# Predictions of a model fitted to DFT for known or invented materials

Within ML-DFT (r2SCAN), the zirconium vanadium silicide ZrVSi (P4/nmm) (remark: without LO-TO splitting) is found to have a top zone-centre optical mode of 391 cm⁻¹.

YCoZn$_2$ intermetallic (Cmcm) was studied in ML-DFT (r2SCAN) (remark: without LO-TO splitting), where its top zone-centre optical mode equals 228 cm⁻¹.

the scandium indium nitride ScInN$_2$ (P$\bar{6}$m2) was studied in ML-DFT (r2SCAN) (remark: without LO-TO splitting), where its top zone-centre optical mode equals 619 cm⁻¹.

CsScSe2 (R3m) was studied in ML-DFT (r2SCAN) (remark: without LO-TO splitting), where its top zone-centre optical mode equals 256 cm⁻¹.

caustic soda (Pnma) was studied in ML-DFT (r2SCAN) (remark: without LO-TO splitting), where its top zone-centre optical mode equals 3775 cm⁻¹.

the zinc tin telluride Zn$_2$SnTe$_4$ (I$\bar{4}$) was studied in ML-r2SCAN+rVV10 (remark: without LO-TO splitting), where its top zone-centre optical mode equals 199 cm⁻¹.

SrCaCdSbP (Cmc2$_1$) was studied in ML-r2SCAN+rVV10 (remark: without LO-TO splitting), where its top zone-centre optical mode equals 282 cm⁻¹.

ZnPt$_5$ intermetallic (Cmmm) was studied in ML-DFT (r2SCAN) (remark: without LO-TO splitting), where its top zone-centre optical mode equals 204 cm⁻¹.

Within ML-DFT (r2SCAN), SrSi$_7$N$_{10}$ (Pc) (remark: without LO-TO splitting) is found to have a top zone-centre optical mode of 1184 cm⁻¹.

the barium tin arsenide Ba$_3$Sn$_2$As$_4$ (C2/c) was studied in ML-r2SCAN+rVV10 (remark: without LO-TO splitting), where its top zone-centre optical mode equals 229 cm⁻¹.

La$_2$HfAs$_2$O$_{10}$ (C2/c) was studied in ML-PBE0 (remark: without LO-TO splitting), where its top zone-centre optical mode equals 887 cm⁻¹.

CuC$_2$AsH$_2$Br (P$\bar{1}$) was studied in ML-r2SCAN+rVV10 (remark: without LO-TO splitting), where its top zone-centre optical mode equals 2873 cm⁻¹.

Cd4Hg2Te3Se3 (P3m1) was studied in ML-DFT (r2SCAN) (remark: without LO-TO splitting), where its top zone-centre optical mode equals 182 cm⁻¹.

Al$_{27}$AsP$_{26}$ (F$\bar{4}$3m) was studied in ML-DFT (r2SCAN) (remark: without LO-TO splitting), where its top zone-centre optical mode equals 468 cm⁻¹.

trilithium phosphide (P6$_3$/mmc) was studied in ML-r2SCAN+rVV10 (remark: without LO-TO splitting), where its top zone-centre optical mode equals 493 cm⁻¹.

Within ML-DFT (r2SCAN), Mg2Zn3SeO4 (Cmc21) (remark: without LO-TO splitting) is found to have a top zone-centre optical mode of 571 cm⁻¹.

Y2Ga3GeRh6 (Cmmm) was studied in ML-DFT (r2SCAN) (remark: without LO-TO splitting), where its top zone-centre optical mode equals 295 cm⁻¹.

Within ML-DFT (r2SCAN), the ruthenium arsenide Ru$_3$As (Pnma) (remark: without LO-TO splitting) is found to have a top zone-centre optical mode of 278 cm⁻¹.

Within ML-hybrid DFT (HSE06), the manganese tungsten selenide Mn$_5$WSe$_{13}$ (C2) (remark: without LO-TO splitting) is found to have a top zone-centre optical mode of 317 cm⁻¹.

Within ML-r2SCANh, HoNb3O9 (P21/m) (remark: without LO-TO splitting) is found to have a top zone-centre optical mode of 923 cm⁻¹.

Within ML-DFT (r2SCAN), Y$_3$Zr(PO$_4$)$_4$ (P1) (remark: without LO-TO splitting) is found to have a top zone-centre optical mode of 1142 cm⁻¹.

Within ML-HSEsol, barium zinc oxide (P3$_1$21) (remark: without LO-TO splitting) is found to have a top zone-centre optical mode of 650 cm⁻¹.

Mg$_2$CdTeSe$_2$ (Cmc2$_1$) was studied in ML-DFT (r2SCAN) (remark: without LO-TO splitting), where its top zone-centre optical mode equals 287 cm⁻¹.

Within ML-DFT (r2SCAN), the barium iron gallium oxide Ba$_2$FeGaO$_5$ (Cmc2$_1$) (remark: without LO-TO splitting) is found to have a top zone-centre optical mode of 683 cm⁻¹.

Within ML-DFT (r2SCAN), LaCuS2 (P21/c) (remark: without LO-TO splitting) is found to have a top zone-centre optical mode of 312 cm⁻¹.

Within ML-r2SCAN+U, BaCrTi(PO4)3 (R3c) (remark: without LO-TO splitting) is found to have a top zone-centre optical mode of 1222 cm⁻¹.

the cesium titanium fluoride Cs$_3$TiF$_6$ (Immm) was studied in ML-r2SCAN+U (remark: without LO-TO splitting), where its top zone-centre optical mode equals 503 cm⁻¹.

EuLuBAlO6 (P-1) was studied in ML-hybrid DFT (HSE06) (remark: without LO-TO splitting), where its top zone-centre optical mode equals 1045 cm⁻¹.

BiGa2IrO8 (Cmmm) was studied in ML-DFT (r2SCAN) (remark: without LO-TO splitting), where its top zone-centre optical mode equals 772 cm⁻¹.

HgTa$_2$PS$_2$ (P$\bar{6}$m2) was studied in ML-DFT (r2SCAN) (remark: without LO-TO splitting), where its top zone-centre optical mode equals 432 cm⁻¹.

Within ML-DFT (r2SCAN), La$_3$Y$_3$Al$_2$Ni$_2$O$_{14}$ (P$\bar{1}$) (remark: without LO-TO splitting) is found to have a top zone-centre optical mode of 729 cm⁻¹.

Within ML-r2SCAN+U, Rb6LiV3Ag2O12 (P3m1) (remark: without LO-TO splitting) is found to have a top zone-centre optical mode of 920 cm⁻¹.